| crystal | theory | remark | ρ [g/cc] |
|---|---|---|---|
| non-crystalline 70.2TiO2–23.4BaO–6.4Nb2O5 (mol%) | ML-r²SCAN+rVV10 | a learned potential made the glass | 4.44 |
| amorphous Hf31B18Nb39Se12 | ML-r²SCAN+rVV10 | a learned potential made the glass | 9.84 |
| amorphous Ge28Zr8W64 | ML-r²SCAN+rVV10 | a learned potential made the glass | 14.48 |
| amorphous Si79Al8Ti7B6 oxide | ML-r²SCAN+rVV10 | a learned potential made the glass | 2.28 |
| a-Fe62Ni18B10Co10 | ML-r2SCAN | a learned potential made the glass | 7.84 |
| a-Mo42B23Zn11Sr24 | ML-r2SCAN | a learned potential made the glass | 5.59 |
| non-crystalline 76.8HfO2–8.1Al2O3–15.1TeO2 (mol%) | ML-r²SCAN+rVV10 | a learned potential made the glass | 8.06 |
| a-Co74B18Fe3Zr5 | ML-r2SCAN | a learned potential made the glass | 8.26 |